Estimates, from a fitted model

compound | ML-estimated point of fusion [K]
Ir0.67S1.88Te0.12 | 1400
SnBrF | 524
EuICl | 1043
La4S3Br6 | 1289
AuDyS2Cl2 | 899
CuSbAs2S6 (space group P-31c) | 706
HoAs2 | 1639
H8NCl5 | 301
AgGe2 | 707
Rb1.7Cs0.3TeI6 | 796
CoTa | 2042
Mg2Ce (space group P6_3/mmc) | 1047
LaK3Br6 | 895
Zr3Ge2 | 2519
MgPr2Se4 | 1645
HoH12Sn4Se | 507
S2Pb | 1021
Rb2Sn(BiS3)2 | 979
Bi6Cr4S15 | 1189
H10Te18NO6S4F3 | 559
Rb6LiRu4Cl19 | 700
Ni2In20Ca | 619
CuCa | 847
RhSiPd | 1636